Estimates, from a fitted model

# ML-estimated band gap [electron volts]; ML-estimated Debye temperature [K]; ML-estimated thermal conductivity k [W/(m K)]; ML-estimated bulk modulus K [GPa]
In6Hg6PdSe17 | 1.4, 157, 0.68, 32.2
Tl0.25Ag0.75S | 1.2, 167, 0.423, 43.0
ErCuS2Br (C2/m, no. 12) | 2.2, 214, 1.23, 46.2
AgPdSeO6 | 1.2, 296, 3.74, 77
Bi2Se2.83S0.17 | 0.53, 174, 0.76, 39.7
Ba2SmSc0.01In0.99Se5 (Cmc2_1, no. 36) | 2.2, 207, 0.68, 44.0
Y0.7Sc1.3Se3 | 1.4, 279, 1.59, 62
BaSbBrO2 | 3.5, 203, 1.22, 38.5
WSiO4 | 1.7, 535, 8.9, 170
CeBN2Cl | 3.0, 363, 4.79, 87
C0.95Sm0.05O2 | 5.8, 266, 4.43, 13.7
Ca0.75Sr2.25Dy2P4S16 | 3.0, 268, 0.95, 38.9
Ba0.92Ca0.08BiClO2 | 3.6, 202, 1.15, 40.6
CsYTe2 | 2.5, 174, 1.36, 28.9
Cs2Te0.3P2PdSe5.7 | 1.5, 135, 0.63, 14.9
Re0.7Os0.3O3 | 1.6, 250, 4.34, 45.5
Li2PtS3 (P2_1/c, no. 14) | 1.4, 283, 2.90, 56
RhPbSe3 | 0.58, 189, 1.48, 61
Cd0.61Hg0.39S | 1.6, 189, 1.86, 58
Ba0.6Eu0.4N | 0.72, 253, 2.90, 71
RbLiTe | 3.0, 184, 1.32, 19.0
Ba6Sn2.4Ag4.6S16 | 2.1, 227, 0.59, 45.1
Sn0.6Pb0.4Cl2 | 3.7, 157, 0.58, 30.2
Mo0.94W0.06O2 | 1.1, 569, 13.2, 237
MgInSe3 | 2.0, 211, 1.84, 43.1
SrY0.08Ta2Bi1.92O9 (Cmc2_1, no. 36) | 4.1, 363, 1.26, 86
Na2VCuS4 | 1.7, 237, 1.53, 26.3
Sr0.98Ca0.02TiO3 | 3.2, 517, 8.5, 171
Eu2S2(SeS3) | 1.5, 240, 2.00, 47.0
Ti10V2Zn6O31 | 2.9, 517, 2.58, 153
ScPS0.16O3.84 | 5.9, 644, 7.3, 143
Sr0.15Zn0.85RuO3 | 0.35, 494, 3.44, 213